Crystal, Symmetry, Theory, Remark, Result
a-PInO4 deposited on GaN, -, ML-r²SCAN with hybrid band edges, a learned potential made the glass; this method failed a lab check, "conduction band offset (CBO, PInO4 minus GaN) 0.9 eV"
MgSSe (12.5% Se)/ZnSTe (56.25% Te) (substrate: Al0.6875Ga0.3125As(001)), -, ML-HSE06 + SOC, this method failed a lab check, valence band offset ΔE_v (positive if lower in ZnS0.4375Te0.5625) -2.1 eV
CuNa2O4Tl, P2/c, ML-r²SCAN+U, -, hole effective mass m_p* 3.1 mₑ
CsCu2O4V(010), Ama2, ML-r²SCAN, -, VBM depth below vacuum 3.5 eV
IrSnTm, P-62m, "ML-r²SCAN, from the Fermi surface", -, mean free-carrier plasma frequency ω_pl 3.5 eV
BaSrCdSe3, P21, ML-r²SCAN, -, shear modulus 19 GPa
β-Ga2O3(100) with a ScAg overlayer, -, ML-r²SCAN with HSE06 band edges, this method failed a lab check, barrier height Φ_Bn 0.0 eV
C2Cl3F9Si, P2_1/c, ML-r²SCAN+rVV10, -, electron effective mass m* 11 mₑ
Bi dissolved in Mo at 700 K, -, ML-r²SCAN, -, ΔG_seg at grain boundaries -1.6 eV
Ba2Cl24PV3, R3m, ML-HSE, -, predicted E_g 2.3 eV
AcN4SrTc, P2_1/m, ML-r²SCAN, -, hole effective mass m_p* 4 mₑ
Al3Sc(111) on top of zinc blende-type SiC(110), -, ML-r²SCAN+rVV10 with HSE06 band edges, -, barrier height Φ_Bn 0.5 eV